Surrogate-model predictions for possibly hypothetical materials (not simulated directly)

We ran ML-r2SCAN with spin–orbit coupling on monoclinic TlCd2(OH)7 (C2/c) and found that its spin-splitting energy ΔE (VB) is 0.0 meV. When monoclinic Cs2Hg(CO3)2 (C2/m) is calculated with ML-HSE06, the sub-gap reflectivity R is 0.066. When trigonal PrAuS2 (P-3) is calculated with ML-r2SCAN, the vibrational Helmholtz energy A_vib at 100 K is 22 meV atom⁻¹. When tetragonal Cr2S3In (P4/mmm) is calculated with ML-r2SCAN, the square root of the mean-square Fermi velocity is 4.8 ×10⁵ m/s.